Machine-learning estimates, not calculations

According to surrogate HSE06, O replacing a Ge atom beside K at a Si site in SiGe, ordered as zinc blende (the real alloy is random) has a binding energy (positive if they attract) (Fermi level at the valence band's top) of 2.54 eV.